# Properties predicted by machine learning for materials that may not exist

ML-r²SCAN predicts that CoMnO$_{2}$ (R3m) has a formation energy per atom of -1.50 eV per atom.

ML-r2SCAN+rVV10 predicts that LuZnPoTeI2 (C2/m) (remark: without LO-TO splitting) has a top zone-centre optical mode of 203 cm⁻¹.